Estimated by a model fitted to DFT

SiC (No. 186), vacancy-mediated Co diffusion on the C sublattice, 4H, q = -2 by ML-predicted r2SCAN -> migration barrier 3.56 eV
wurtzite GaN, Sr–Al complex (Sr<sub>Ga</sub>–Al<sub>Ga</sub>) by estimated HSE06 -> association energy for E<sub>F</sub> = E<sub>v</sub> + E<sub>g</sub>/2 (positive means attraction) 0.08 eV